Surrogate-model predictions

Q: What does estimated r2SCAN+rVV10 give for Fm3̄m YN (100) grown on Cmce Bi₂TeO₆ (010)?
A: The work of separation is 1.85 J/m².